Machine-learning estimates for possibly hypothetical materials (not simulated directly)

Formula & Symmetry & System & Functional & Result \\
\hline
CrPSe$_{2}$O$_{2}$ & #12 & at T = 300 K & ML-r²SCAN+rVV10 & lattice thermal diffusivity 5 mm²/s \\
Au$_{4}$GaGe & #10 & - & ML-r2SCAN & colour CIELAB (L*) 88 \\